Estimated by a model fitted to DFT

| formula | method | remark | ideal work of separation [J m⁻²] |
|---|---|---|---|
| MoO2(100) (P42/mnm) on Re(0001) (P63/mmc) | estimated r2SCAN+rVV10 | - | 3.29 |
| ZnWO4(010) (P2/c) on TeO2(101) (P41212) | estimated r2SCAN+rVV10 | - | 0.56 |
| CuPd(110) on TiC(110) (rock salt structure) | estimated r2SCAN+rVV10 | this method has passed no lab check, and failed one on pairs that react | 3.8 |
| SrTiO3(100) (Pm-3m) on AgCl(100) (Fm-3m) | estimated r2SCAN+rVV10 | - | 1.05 |
| SrTl(110) (Pm-3m) on CdS(110) (F-43m) | estimated r2SCAN+rVV10 | this method failed a lab check: work of separation | 1.41 |
| Nb5N6(10-10) (P63/mcm) on YZn(110) (Pm-3m) | estimated r2SCAN+rVV10 | - | 3.43 |
| Zr3AlN(001) (Cmcm) on Ag2SO4(111) (Fddd) | estimated r2SCAN+rVV10 | this method failed a lab check: work of separation | 2.39 |
| Pm-3m FeRh(110) on Pmmn Cu3Al(021) | estimated r2SCAN+rVV10 | - | 3.46 |
| Cu3Au(111) on NbC(110) (rock salt structure) | estimated r2SCAN+rVV10 | this method has passed no lab check, and failed one on pairs that react | 3.34 |
| Zr(0001) (P63/mmc) on LaPb3(111) (Pm-3m) | estimated r2SCAN+rVV10 | - | 2.31 |
| K(110) (Im-3m) on NaLuS2(10-14) (R-3m) | estimated r2SCAN+rVV10 | this method failed a lab check: work of separation | 0.39 |
| LuS(100) (Fm-3m) on SrMoO4(001) (I41/a) | estimated r2SCAN+rVV10 | this method failed a lab check: work of separation | 1.5 |
| Ru(10-10) (P63/mmc) on Fe3Si(100) (Fm-3m) | estimated r2SCAN+rVV10 | - | 5.53 |
| Ni3Si(100) (Pm-3m) on Ti2InN(0001) (P63/mmc) | estimated r2SCAN+rVV10 | - | 5.49 |
| Re(10-10) (P63/mmc) on Sb2Te(0001) (P-3m1) | estimated r2SCAN+rVV10 | - | 2.11 |
| FeCo(110) (Pm-3m) on HfO2(110) (Pca21) | estimated r2SCAN+rVV10 | this method failed a lab check: work of separation | 2.11 |
| NbN(10-12) (P-6m2) on Sr4P2O(001) (I4/mmm) | estimated r2SCAN+rVV10 | this method failed a lab check: work of separation | 1.96 |
| TmAu(110) (Pm-3m) on NiSi(001) (Pnma) | estimated r2SCAN+rVV10 | - | 2.97 |
| AlInP2(112) (P-4m2) [zincblende (110)] on LaScO3(100) (Pnma) | estimated r2SCAN+rVV10 | - | 1.64 |
| P63/mmc YSF(0001) on I-42d CaGeN2(110) | estimated r2SCAN+rVV10 | - | 1.36 |
| LuIr2(110) (Fd-3m) on InAs(110) (F-43m) | estimated r2SCAN+rVV10 | this method failed a lab check: work of separation | 2.49 |
| IrGe4(10-11) (P3121) on Th(100) (Fm-3m) | estimated r2SCAN+rVV10 | - | 2.74 |
| CoPt(100) (P4/mmm) on Fe3Si(110) (Fm-3m) | estimated r2SCAN+rVV10 | - | 4.41 |
| YbSi2(11-21) (P6/mmm) on NbIr3(100) (Pm-3m) | estimated r2SCAN+rVV10 | - | 5.05 |
| Y5Ge3(0001) (P63/mcm) on LiGa(111) (Fd-3m) | estimated r2SCAN+rVV10 | - | 1.66 |
| ZrB12(100) (Fm-3m) on CaGeN2(001) (I-42d) | estimated r2SCAN+rVV10 | this method failed a lab check: work of separation | 3.25 |
| Pt2Ge3(100) (Pnma) on Sn(110) (I41/amd) | estimated r2SCAN+rVV10 | - | 2.1 |
| P63/mmc Re(10-10) on I4/mmm NbPd3(001) | estimated r2SCAN+rVV10 | - | 5.46 |
| CrB4(101) (Pnnm) on V3B2(201) (P4/mbm) | estimated r2SCAN+rVV10 | - | 4.43 |
| Pm-3m LaSn3(111) on P-3m1 SiTe2(10-10) | estimated r2SCAN+rVV10 | - | 0.76 |
| Hf3Si2(100) (P4/mbm) on Nb2B3(010) (Cmcm) | estimated r2SCAN+rVV10 | - | 4.15 |
| BaMgF4(010) (Cmc21) on Ge(110) (Fd-3m) | estimated r2SCAN+rVV10 | - | 0.42 |